Surrogate-model predictions

## MgAu(110)/Zr2Si(211)
ML-estimated r2SCAN+rVV10 results
work of separation per unit area: 2.44 J m⁻²

## LaNi2(111)/AlSb(111)A
ML-estimated r2SCAN+rVV10 results
remark: this method failed a lab check: work of separation
work of separation per unit area: 2.09 J m⁻²

## Ni2In3(10-10)/hexagonal La(0001)
ML-estimated r2SCAN+rVV10 results
work of separation per unit area: 2.76 J m⁻²

## Fm-3m DyH2(111) on Fm-3m Yb(100)
ML-estimated r2SCAN+rVV10 results
work of separation per unit area: 1.34 J m⁻²

## HoHg(110)/Y2O3(110)
ML-estimated r2SCAN+rVV10 results
remark: this method failed a lab check: work of separation
work of separation per unit area: 2.06 J m⁻²

## film of Zr(0001) on PdSi(011)
ML-estimated r2SCAN+rVV10 results
remark: this method has passed no lab check, and failed one on pairs that react
interface separation energy: 3.76 J m⁻²

## WB2(0001)/LuIr2(111)
ML-estimated r2SCAN+rVV10 results
work of separation per unit area: 5.93 J m⁻²

## Pm-3m TiRu(110) on Fm-3m CaF2(110)
ML-estimated r2SCAN+rVV10 results
remark: this method failed a lab check: work of separation
work of separation per unit area: 0.94 J m⁻²

## P63/mmc Zr(0001) on Fm-3m TbTe(100)
ML-estimated r2SCAN+rVV10 results
work of separation per unit area: 1.91 J m⁻²

## Pca21 HfO2(100) on P-3m1 Li2CeP2(0001)
ML-estimated r2SCAN+rVV10 results
work of separation per unit area: 0.65 J m⁻²

## W2C(101)/NbIr(110)
ML-estimated r2SCAN+rVV10 results
work of separation per unit area: 5.25 J m⁻²

## Pm-3m ScAl3(111) on P21/m HfTe3(001)
ML-estimated r2SCAN+rVV10 results
work of separation per unit area: 0.94 J m⁻²